Surrogate-model predictions

[ML-r2SCAN+rVV10] P-6m2 NbN(10-10) on I4/mmm Sm2O2Te(101) (remark: this method failed a lab check: work of separation): interfacial work of separation = 0.95 J/m2